Machine-learning estimates for possibly hypothetical materials.

At the ML-r²SCAN+rVV10 level, the Pr-Ru-Hg compound Pr4RuHg (space group F-43m) (remark: 4f levels left out) shows a predicted band gap of 0.00 eV.
At the ML-r²SCAN+rVV10 level, the Cu (110)/1L PdSe2 junction shows a unrelaxed work of separation of 1.90 J/m².